Estimates, from a fitted model

Columns: ML-estimated band gap [electronvolts]; ML-estimated average volume per atom [Å³ per atom]; ML-estimated static dielectric constant
Ti0.12Al2Si1.88PbO8 5.17, 13.80, 9.7
NaMg6CrSn3Te14 0.78, 32.0, 13.5
Ba5Al4Te4S7 2.88, 29.8, 10.2
Ge0.72Sn0.28O2 4.20, 10.17, 13.7
Rb3BiSe3 1.78, 37.2, 8.8
CsGa 1.03, 40.4, 13.9
TbAu2BrO4 1.83, 15.93, 10.5
TlSnAsS4 1.88, 25.8, 23.7